Estimates, from a fitted model

The ML-estimated atomic volume of AsBi3F6S4 takes the value 19.23 Å³/atom.

The ML-estimated atomic volume Ω of LiAlSe3Cl4O6 is of order 19.17 Å³.

ML-estimated atomic volume Ω (As4Cs2Mo3O20 (C2/c, no. 15)): 14.72 Å³

Exercise 4. Use the fact that the ML-estimated volume per atom of CuH2Br2O (Pnma, no. 62) is 16.55 Å³/atom.